Estimates for ideal, clean interfaces

* Pnnm CuSe2 (101) deposited on P4/mmm MnPt (001): ML-predicted r2SCAN+rVV10 work of separation 2.95 J/m²
* Ba (110) on NaTaO3 (120): ML-predicted r2SCAN+rVV10 (remark: this method failed a lab check: a work of adhesion's change between two substrates) work of separation 1.08 J/m²
* Pt (111) on Si-terminated La2SiO5 (010): ML-predicted r2SCAN+rVV10 (remark: this method failed a lab check: a work of adhesion's change between two substrates) work of separation 0.99 J/m²
* Cmcm ScGe (010) deposited on P-3m1 SnSe2 (0001): ML-predicted r2SCAN+rVV10 (remark: this method failed a lab check: work of separation) work of separation 1.63 J/m²
* P6_3/mmc Ho (10-11) deposited on I4_1/amd TbVO4 (100): ML-predicted r2SCAN+rVV10 (remark: this method failed a lab check: work of separation) work of separation 2.63 J/m²
* Pmn21 Cu3AsS4(010) on P-31m Li2ZrF6(10-11): ML-predicted r2SCAN+rVV10 work of separation 0.29 J/m²
* Fm-3m ZrB12 (100) deposited on Fm-3m SrTe (100): ML-predicted r2SCAN+rVV10 (remark: this method failed a lab check: work of separation) work of separation 0.86 J/m²
* P-3m1 La2O2Se (0001) deposited on Pm-3m BaZrO3 (100): ML-predicted r2SCAN+rVV10 work of separation 1.27 J/m²
* R-3m PdCoO2 (0001) deposited on C2/c BiVO4 (11-1): ML-predicted r2SCAN+rVV10 (remark: this method failed a lab check: work of separation) work of separation 1.84 J/m²
* P2_1/m Pt6Si5 (001) deposited on I4/mmm TiH2 (112): ML-predicted r2SCAN+rVV10 work of separation 2.53 J/m²
* Pm-3m TmIn3 (111) deposited on I-4 Zr3Te (101): ML-predicted r2SCAN+rVV10 work of separation 2.12 J/m²
* P-6m2 MoP (10-10) deposited on P4/mmm Sr2Nb5O9 (001): ML-predicted r2SCAN+rVV10 work of separation 1.67 J/m²
* Cmcm Zr3AlN (010) deposited on P4/nmm TmOI (001): ML-predicted r2SCAN+rVV10 (remark: this method failed a lab check: work of separation) work of separation 1.07 J/m²
* Fm-3m AcH2(110) on P6/mmm VB2(10-12): ML-predicted r2SCAN+rVV10 work of separation 1.9 J/m²
* Pnma PdSi (111) deposited on P-6m2 TaN (10-10): ML-predicted r2SCAN+rVV10 work of separation 1.84 J/m²
* R-3m Bi(01-12) on P4/nmm ZrSiSe(001): ML-predicted r2SCAN+rVV10 work of separation 0.32 J/m²
* Pnma IrGe (001) deposited on Pmmn Cu3Sn (001): ML-predicted r2SCAN+rVV10 work of separation 2.39 J/m²
* Im-3m Cr (100) deposited on Cmcm SrSn (111): ML-predicted r2SCAN+rVV10 work of separation 1.59 J/m²
* P-3m1 Ba5Nb4O15(0001) on P63/mmc K3As(10-10): ML-predicted r2SCAN+rVV10 work of separation 0.84 J/m²
* P6_3/mmc Zr (10-11) deposited on Fm-3m RbH (110): ML-predicted r2SCAN+rVV10 (remark: this method failed a lab check: work of separation) work of separation 1.19 J/m²
* Pna2_1 MgGeN2 (010) deposited on Pnma LaBO3 (100): ML-predicted r2SCAN+rVV10 work of separation 1.34 J/m²
* P6_422 TaSi2 (0001) deposited on P6/mmm LaCu2 (0001): ML-predicted r2SCAN+rVV10 work of separation 3.64 J/m²
* Cmcm YSi (010) deposited on P6_3/mmc Cr2AlC (10-10): ML-predicted r2SCAN+rVV10 work of separation 1.7 J/m²
* P63/mmc Tc(10-10) on P-3m1 CaMg2Sb2(10-11): ML-predicted r2SCAN+rVV10 (remark: this method failed a lab check: work of separation) work of separation 1.74 J/m²